Estimates only: a machine-learned model predicted what each named method would give, and no value below is a calculation or measurement. Some random noise has been added.

Next is substitutional Se on the Si site at the junction of Rh2Sn (relaxed from COD 1522864) and Si(111) (remark: an idealized interface), where estimated r2SCAN puts the solute segregation energy (energy with the dopant at its preferred interface site less that with it in the semiconductor) at -1.41 eV.
Modelling the (As_Ce–Cd_Ce) defect complex in fluorite CeO2 with estimated HSE06, one finds that the complex binding energy (positive if bound) for neutral defects is about 2.69 eV.
The estimated r2SCAN prediction for the dopant segregation energy (positive if the dopant prefers the semiconductor interior to every interface site) of ScSi on Ge(110) with the Li interstitial at the interface (remark: an idealized interface) is -0.83 eV.
The film-substrate work of separation (including relaxation, with the impurity remaining on the surface where it is more stable) obtained with estimated r²SCAN+rVV10 for Sn(100)/W2C(111) with 1 ML of F between film and substrate (remark: this method has passed no lab check, and failed one on pairs that react) is about 0.27 J m⁻².
For the Si-on-Ge substitution at the interface of Ge(001) with an overlayer of Lu2O3 (remark: an idealized interface; a learned potential made the glass), the estimated r2SCAN best-site segregation energy (interface minus semiconductor interior) is -1.9 eV.
Within estimated HSE06, the binding energy (positive if they attract) (between neutral defects) for the Mo-Pd pair (Moᵢ–Pd(Si)) in Si (silicon) comes to 2.03 eV.
The predicted impurity-modified work of separation for the Tl(0001)/Al-ended AlB2(0001) junction incorporating 1.1e15 Mn atoms per square centimetre (remark: not checked against measurements), using estimated r2SCAN, is about 2.1 J m⁻².
The estimated r2SCAN number for the energy of segregation (dopant at the optimal interface site minus dopant in the semiconductor) of one Pd atom in an interstitial position at the interface that SiGe(001) forms with LuSi (remark: an idealized interface) is -1.4 eV.
For the pair binding energy (neutral pair from neutral constituents, energy released on pairing) for a defect pair of Ru in an interstitial position and Cu in an interstitial position in zinc-blende SiGe (F-43m, cubic, chemically ordered alloy), the estimated HSE06 value is 0.4 eV.
The dopant segregation energy (positive if the dopant prefers the semiconductor interior to every interface site) that estimated r2SCAN assigns to Ag at an interstitial site at an interface site in the AuZn/Si(110) stack (remark: an idealized interface) is -2.4 eV.
For the pairing energy for neutral defects (positive means attraction) for Cl on S's site next to Hf on W's site in 2H-WS2 (P63/mmc), the estimated HSE06 value is 1.5 eV.
The estimated HSE06 value of the pairing energy (> 0 is attractive) for neutral defects for Ti on Ge's site next to interstitial Ti in diamond-cubic Ge (Fd-3m) is 1.6 eV.
If estimated r2SCAN is used for Mg at a site normally held by Si where PdH meets Si(111) (remark: an idealized interface), the resulting segregation energy (best interface site versus semiconductor bulk, negative values favour pile-up) is -3.7 eV.
The entry for an interstitial Nb atom at the Lu2O3/Ge(001) interface (remark: an idealized interface; a learned potential made the glass) records the estimated r2SCAN segregation energy as about -4.06 eV.
Applied to the BaGe6/Si(110) heterointerface hosting the Nb_i defect (remark: an idealized interface), estimated r2SCAN gives the segregation energy (negative when the best interface site is more stable than a site inside the semiconductor) as -0.95 eV.
The estimated r²SCAN+rVV10 functional places the relaxed adhesion energy (work per area to split the interface, minimized over which surface keeps the impurity) for Ru(0001) deposited over B at a coverage of 0.77 ML on quartz-type GeO2(0001) (remark: this method failed a lab check: a work of adhesion's change between two substrates) at about 1.4 J m⁻².
